According to ML-r2SCAN+rVV10, Pt₃Sn(111)/Ta₂C(01−12) (remark: this method failed a lab check) has a contact angle θ of 2 degrees.
At the ML-r2SCAN+rVV10 level, K(110)/LiF(110) (remark: this method failed a lab check) shows a contact angle θ of 39 degrees.
At the ML-r2SCAN+rVV10 level, Re(0001)/HfSiO₄(101) (remark: this method failed a lab check) shows a contact angle θ of 126 degrees.
At the ML-r2SCAN+rVV10 level, RuAl(110)/Ta-terminated tungsten carbide-type TaN(10−12) (remark: this method failed a lab check) shows a contact angle θ of 55 degrees.
At the ML-r2SCAN+rVV10 level, Tl(0001)/NaCl(001) (remark: this method failed a lab check) shows a contact angle θ of 117 degrees.
At the ML-r2SCAN+rVV10 level, W(110)/polar orthorhombic hafnia-type ZrO₂(100) (remark: this method failed a lab check) shows a contact angle θ of 115 degrees.
At the ML-r2SCAN+rVV10 level, Co(0001)/Nb₂C(01−12) (remark: this method failed a lab check) shows a contact angle θ of 61 degrees.
According to ML-r2SCAN+rVV10, Os(0001) on TiC(110) (rock salt structure) (remark: this method failed a lab check) has a contact angle θ of 60 degrees.
At the ML-r2SCAN+rVV10 level, TiN(001) on RuB2(110) (ruthenium diboride structure) (remark: this method failed a lab check) shows a contact angle θ of 77 degrees.
At the ML-r2SCAN+rVV10 level, CuZn(110) on ZnF2(110) (rutile structure) (remark: this method failed a lab check) shows a contact angle θ of 127 degrees.
At the ML-r2SCAN+rVV10 level, Ga(010) on VC(001) (rock salt structure) (remark: this method failed a lab check) shows a contact angle θ of 77 degrees.
At the ML-r2SCAN+rVV10 level, Na(110)/BaWO₄(101) (remark: this method failed a lab check) shows a contact angle θ of 42 degrees.